LaCu3Si2 (C2/m) by ML-DFT (r2SCAN) → unscreened plasma frequency 3.77 eV
Zr3PdS (Cmcm), (010) surface by ML-RPBE → hydrogen adsorption energy calculated with the RPBE functional -0.90 eV
Sc2TeSe2 (Immm), at 300 K by ML-r2SCAN+rVV10 → phonon thermal conductivity of the isotopically pure crystal 6.4 W m-1 K-1
Pr3WO6(BO3) (P63) by ML-DFT (r2SCAN) → formation enthalpy -3.25 eV/atom
CdNi3O4 (P-43m), oxygen interstitial by ML-r2SCAN with HSE06 band edges (remark: further charges may be stable) → ε(+/0) − Ev 0.67 eV
CoSc3 (P42/mnm) by ML-DFT (r2SCAN) → formation enthalpy -0.16 eV/atom
CoFe8P(20-21) slab (P63/mmc) by ML-DFT (r2SCAN) → E_vac − EF 4.28 eV
LaPd3/CdZnTe2(110) by ML-r2SCAN with HSE06 band edges (remark: this method failed a lab check) → Schottky barrier Φn 0.37 eV